Values estimated by a neural network for materials that may not exist (not calculations).

[ML-DFT-HSE06] orthorhombic LiMgH₃ (space group Pmma): predicted band-gap energy = 4.22 eV
[ML-DFT-HSE06] Sr2ZnUO6 (space group Fm-3m): predicted band-gap energy = 3.72 eV
[ML-GW (G0W0@r2SCAN)] orthorhombic Rb₃AuSn₄ (space group Pmmn): predicted band-gap energy = 1.20 eV
[ML-DFT-HSE06] triclinic C₁₇H₁₆Br₄Al₂ (space group P1̄): predicted band-gap energy = 4.31 eV
[ML-DFT-HSE06] monoclinic Si₈PH₈C₄O₂F₂ (space group P2): predicted band-gap energy = 4.31 eV
[ML-HSE06+D3] PbThI6 (space group P1): predicted band-gap energy = 3.20 eV
[ML-G0W0 with spin-orbit coupling] tetragonal SrCu₂SnSe₄ (space group I4̄): predicted band-gap energy = 0.71 eV
[ML-DD-r2SCANH with spin-orbit coupling] Cs2KLi6B3S9 (space group Pnma): predicted band-gap energy = 5.54 eV
[ML-G0W0 with spin-orbit coupling] orthorhombic TlTaO₄ (space group Pbcn): predicted band-gap energy = 3.09 eV
[ML-DFT-HSE06] monoclinic V₃B₂H₁₂N₁₀O₈ (space group Cc): predicted band-gap energy = 2.77 eV
[ML-DFT-HSE06] orthorhombic SrPdP₂O₇ (space group Imma): predicted band-gap energy = 2.29 eV
[ML-DFT-HSE06] monoclinic CoAlF₅ (space group C2/c): predicted band-gap energy = 5.22 eV